Machine-learning estimates, not calculations

crystal, functional, ideal work of separation (W_sep) [J m⁻²]
R3m ZrCl2(0001) on R-3m Ba3Nb2O8(0001), ML-estimated r2SCAN+rVV10, 0.19